The ML-estimated linear coefficient of thermal expansion of Ce3GeC2 is generally given as 15.3 10⁻⁶ K⁻¹.
The ML-estimated linear coefficient of thermal expansion of O17P4Rh3Sb is generally given as 5.3 10⁻⁶ K⁻¹.